Estimates, from a fitted model

# ML-estimated low-frequency dielectric constant; ML-estimated volume per atom [Å³]; ML-estimated ΔH_f [eV/atom]; ML-estimated total thermal conductivity [W/(m K)]
orthorhombic Al$_3$Ga$_2$Rb$_3$O$_9$ (Pna2$_1$) = 8.0 15.3 -2.73 2.42
FeMoSeO6 = 12.5 13.3 -1.51 2.31
Rb$_{0.75}$K$_{0.25}$YSe$_2$O$_6$ = 8.4 17.2 -2.01 1.48
TaFe$_2$ScO$_6$ = 21.2 11.1 -2.66 3.18
CuZn$_2$TeO$_6$ = 11.2 11.2 -1.40 3.63
LuO$_3$Sc = 24.1 12.0 -3.91 3.33
Ca$_{0.8}$Mg$_{0.2}$Al$_4$O$_7$ = 8.4 12.4 -3.47 5.4
Ni$_4$NaAs$_3$O$_{12}$ = 8.3 11.3 -1.53 4.20